Predictions of a model fitted to DFT.

[ML-r2SCAN+U] Cu₂AgUBr₈ (Cc, no. 9): estimated band gap = 0.5 eV
[ML-HSE06 hybrid DFT] NaTl₃Be₂Cl₈ (P3̄m1, no. 164): estimated band gap = 5.2 eV
[ML-r2SCAN meta-GGA] Ca₃HfGe₂Se₆O₃ (R3m, no. 160): electron effective mass = 0.3 m_e
[ML-r2SCAN+rVV10] SnC₂Se₃S₃ (R3, no. 146), (0001) surface plane: surface energy = 0.1 J/m2
[ML-r2SCAN+rVV10] In₄SbS₈ (F4̄3m, no. 216), (311) surface plane: surface energy = 0.3 J/m2
[ML-r2SCAN meta-GGA] Ba₃Pd₂Al₉ (Immm, no. 71): bulk modulus = 53 GPa
[ML-r2SCAN meta-GGA] Al2CS (R-3m) (remark: without LO-TO splitting): highest zone-center phonon = 766 cm-1
[ML-r2SCAN meta-GGA] AlGaAs₂(001) with a ZrAs overlayer: interface energy = 0.9 J/m²
[ML-HSE06 on a learned potential's paths] HfGeO₄ (hafnium germanate) (I4̄m2, no. 119), interstitial Hf diffusion, ion charge: 4, path: the easiest: migration barrier = 2.2 eV
[ML-r2SCAN+rVV10] La₂Lu₂PtSeS₂ (P2/m, no. 10): formation energy = -2.0 eV/atom
[ML-DD-RSH-CAM] RaSnF₆ (R3̄, no. 148), F vacancy (V(F)) (remark: further charges may be stable): transition level above valence band (0/-1) = 8.8 eV
[ML-r2SCAN+rVV10] Cs2TlRhS3 (Pnma): bulk modulus = 20 GPa